Surrogate-model predictions

Pnma PbCl2(100) on Fm-3m HfO2(111) by ML-predicted r²SCAN+rVV10 → work of separation 0.4 J/m²
Y(0001) coating on X1 oxyorthosilicate-structured La₂SiO₅(−101) by ML-predicted r²SCAN+rVV10 (remark: this method failed a lab check: a work of adhesion's change between two substrates) → work of separation 1.5 J/m²
Al(111) coating on TaN(10−11) (ε-TaN type) by ML-predicted r²SCAN+rVV10 (remark: this method has passed no lab check, and failed one on pairs that react) → work of separation 2.5 J/m²
cubic CoSi(111)/hexagonal Ti₂AlC(0001) by ML-predicted r²SCAN+rVV10 → work of separation 5.1 J/m²
rhombohedral Bi(0001)/cubic FeNi₃(111) by ML-predicted r²SCAN+rVV10 → work of separation 1.4 J/m²
orthorhombic Ag₂SO₄(001)/cubic ZnGa₂O₄(111) by ML-predicted r²SCAN+rVV10 → work of separation 1.6 J/m²
hexagonal Sr(0001)/cubic PbSe(100) by ML-predicted r²SCAN+rVV10 (remark: this method failed a lab check: work of separation) → work of separation 1.4 J/m²
Pm-3m FeCo(110) on P-3m1 Nd2O3(01-11) by ML-predicted r²SCAN+rVV10 (remark: this method failed a lab check: work of separation) → work of separation 1.6 J/m²
Ga(010) coating on BaO-ended cubic perovskite-structured BaTiO₃(001) by ML-predicted r²SCAN+rVV10 (remark: this method failed a lab check: a work of adhesion's change between two substrates) → work of separation 0.6 J/m²
hexagonal Ru(10-11)/monoclinic MgV₂O₆(001) by ML-predicted r²SCAN+rVV10 (remark: this method failed a lab check: work of separation) → work of separation 1.6 J/m²
hexagonal Be(0001)/orthorhombic YF₃(101) by ML-predicted r²SCAN+rVV10 (remark: this method failed a lab check: work of separation) → work of separation 0.4 J/m²
rhombohedral KNdTe₂(10-14)/orthorhombic TlI(001) by ML-predicted r²SCAN+rVV10 → work of separation 0.4 J/m²
cubic SrMg(110)/orthorhombic SrHfO₃(001) by ML-predicted r²SCAN+rVV10 (remark: this method failed a lab check: work of separation) → work of separation 1.6 J/m²
Pnnm PtGe2(101) on Fddd Sc2Se3(001) by ML-predicted r²SCAN+rVV10 (remark: this method failed a lab check: work of separation) → work of separation 0.9 J/m²
Pd(111) coating on rhombohedral oxyfluoride-structured YOF(0001) by ML-predicted r²SCAN+rVV10 (remark: this method failed a lab check: a work of adhesion's change between two substrates) → work of separation 0.6 J/m²
orthorhombic TiGe₂(111)/orthorhombic Ir₂Si(001) by ML-predicted r²SCAN+rVV10 → work of separation 3.4 J/m²
C15 ScNi₂(110)/cubic Co₂MnSi(110) by ML-predicted r²SCAN+rVV10 → work of separation 4.1 J/m²
Tl(0001) on Ga2O3(010) (β-gallia structure) by ML-predicted r²SCAN+rVV10 (remark: this method failed a lab check: a work of adhesion's change between two substrates) → work of separation 0.9 J/m²
cubic NbC(100)/cubic InP(110) by ML-predicted r²SCAN+rVV10 (remark: this method failed a lab check: work of separation) → work of separation 0.8 J/m²
bcc Li(100)/Chevrel-phase Mo₃Te₄(10-11) by ML-predicted r²SCAN+rVV10 → work of separation 2 J/m²
cubic TiIr₃(110)/β-Mg₂V₂O₇(001) by ML-predicted r²SCAN+rVV10 (remark: this method failed a lab check: work of separation) → work of separation 1.6 J/m²
orthorhombic Ti₆Ge₅(011)/rhombohedral RbNdSe₂(0001) by ML-predicted r²SCAN+rVV10 (remark: this method failed a lab check: work of separation) → work of separation 0.4 J/m²
fcc Rh(111)/orthorhombic Y₃GaO₆(110) by ML-predicted r²SCAN+rVV10 (remark: this method failed a lab check: work of separation) → work of separation 1.3 J/m²
Fm-3m InTe(100) on F-43m SiC(100) by ML-predicted r²SCAN+rVV10 (remark: this method failed a lab check: work of separation) → work of separation 2.7 J/m²
orthorhombic Rh₂O₃(010)/hexagonal LiO(10-10) by ML-predicted r²SCAN+rVV10 → work of separation 0.6 J/m²
cubic LaRu₂(110)/monoclinic Cu₂SnS₃(010) by ML-predicted r²SCAN+rVV10 (remark: this method failed a lab check: work of separation) → work of separation 2.6 J/m²
tetragonal Ba₂ZrO₄(001)/hexagonal InGaO₃(11-20) by ML-predicted r²SCAN+rVV10 → work of separation 1.9 J/m²
hexagonal Co(10-11)/cubic CuBr(110) by ML-predicted r²SCAN+rVV10 (remark: this method failed a lab check: work of separation) → work of separation 1.5 J/m²
Cmcm TaB(001) on P-6m2 LiPd(10-10) by ML-predicted r²SCAN+rVV10 → work of separation 3.8 J/m²
P4/mcc NbTe4(100) on Im-3m W(100) by ML-predicted r²SCAN+rVV10 → work of separation 2.7 J/m²
tetragonal NbP(103)/tetragonal Mo₅Ge₃(100) by ML-predicted r²SCAN+rVV10 → work of separation 2.2 J/m²
rhombohedral Al₂O₃(0001)/γ-AgI(111)B by ML-predicted r²SCAN+rVV10 → work of separation 0.4 J/m²